SmTi2Cu3 [P4/mmm], (001) surface by ML-DFT (r2SCAN) -> electron work function 2.58 eV
Sc2IrTe6 [P-3m1], (0001) surface by ML-r2SCAN+rVV10 -> electron work function 5.74 eV
iron monoarsenide [P6₃/mmc], (101̄2) surface plane by ML-DFT (r2SCAN) -> electron work function 4.74 eV
InAgEr [F4̄3m], (110) surface plane by ML-DFT (r2SCAN) -> electron work function 3.91 eV